Machine-learning estimates, not calculations

Task: estimate the ML-HSE06 result for Sc substituting for Hf paired with a N atom at an interstitial site in monoclinic HfO2 (P21/c) (remark: shallow levels aren't counted).
Answer: transition level above valence band (0/-2) 2.9 eV